Output of a DFT surrogate:

We ran ML-r2SCAN meta-GGA on Ta3RhOs3Ge3Te6 in No. 148 and found that its G is 56 GPa.
When a-In-Y-O (cation ratio In:Y = 97:3) is calculated with ML-r2SCAN meta-GGA (remark: a learned potential made the glass), the total dielectric constant (electronic + ionic) is 16.1.
When CaAl9TiO15(LaO3) in No. 176 is calculated with ML-r2SCAN meta-GGA, the incompressibility is 213 GPa.
When Pb3Ba on amorphous ZrO2 is calculated with ML-r2SCAN meta-GGA (remark: a learned potential made the glass), the W_sep (unrelaxed) is 1.41 J/m2.
We ran ML-r2SCAN+rVV10 on MgAg (100) on CdAs2O6 (10-11) (remark: this method failed a lab check) and found that its work of separation (WoS) is 3.00 J/m2.
When La2Mg2Te5 in No. 6 is calculated with ML-r2SCAN+rVV10, the formation energy from the elements is -1.46 eV per atom.
We ran ML-r2SCAN meta-GGA on Cd4Ti11O26 in No. 1 (remark: without LO-TO splitting) and found that its maximum zone-center phonon frequency (no LO-TO splitting) is 834 1/cm.
When amorphous W34Zr30B22Al14 is calculated with ML-r2SCAN meta-GGA (remark: a learned potential made the glass), the dens. is 9.91 g/cm³.
We ran ML-r2SCAN meta-GGA on CoBSe3 in No. 62 and found that its incompressibility is 41.3 GPa.
We ran ML-r2SCAN meta-GGA on Sr5Ni2Ge in No. 140 and found that its predicted bandgap energy is 0.00 eV.
We ran ML-r2SCAN meta-GGA on a (010)-oriented mLd-type Mg2Al2O5 surface and found that its E_surf is 1.62 J/m2.
When amorphous Co65Si16Mg14P5 is calculated with ML-r2SCAN meta-GGA (remark: a learned potential made the glass; the modulus is about 15% above a fully relaxed glass's), the Young modulus is 141 GPa.
We ran ML-r2SCAN meta-GGA on a neutral Se vacancy (V_{Se}) in Sr3Se2O9 in No. 166 (Se-rich) and found that its ΔEf is 6.24 eV.
When La3PO3 in No. 12 (T/K = 300) is calculated with ML-r2SCAN meta-GGA, the lattice thermal conductivity without isotope scattering is 2.67 W/m·K.
When the InTaO4 (010)/Pb (111) interface is calculated with ML-r2SCAN+rVV10 (remark: this method failed a lab check), the interfacial cleavage energy is 0.68 J/m2.
We ran an ML model of a dielectric-dependent hybrid + SOC on the β-Al0.25Ga1.75O3/β-Ga2O3 heterojunction grown on β-AlGaO3(010) (remark: this method failed a lab check) and found that its valence band offset of β-Al0.25Ga1.75O3 with respect to β-Ga2O3 is 0.04 eV.
We ran ML-r2SCAN meta-GGA on NiAuZn4 in No. 12 and found that its G is 34.4 GPa.
When CuMn2Fe3(PB4)6 in P1 is calculated with ML-r2SCAN+U, the CBM effective mass is 1.80 m_0.
We ran ML-r2SCAN+D3 on a-Ge-Te-Al-S (32 at.% Te, 14 at.% Al and 10 at.% S, balance Ge) (remark: a learned potential made the glass) and found that its formation energy is -0.17 eV per atom.
When NaCdBeAlS4 in P21/c is calculated with ML-r2SCAN+rVV10, the incompressibility is 53 GPa.
When Ca3OF5 in No. 6 is calculated with ML-r2SCAN+U, the effective hole mass is 12.4 m_0.
We ran ML-r2SCAN+U on K3MoF8 in No. 121 and found that its effective hole mass is 19.7 m_0.
When the TiO2 (110) (P4_2/mnm)/CeO2 (110) interface is calculated with ML-r2SCAN+rVV10 with HSE06 band edges, the valence band offset of TiO2 with respect to CeO2 is 0.06 eV.
When NaLi3Zr2I12 in No. 10 (T/K = 300) is calculated with ML-r2SCAN+rVV10, the lattice thermal conductivity without isotope scattering is 0.42 W/m·K.